ML estimates for real and hypothetical materials

[ML-r2SCAN+rVV10] orthorhombic Hg2Ga2MgP4Se6 [Ima2]: estimated energy band gap = 1.31 eV
[ML-DFT (r2SCAN)] orthorhombic SnCuTl2O6 [Ibca]: estimated energy band gap = 0.08 eV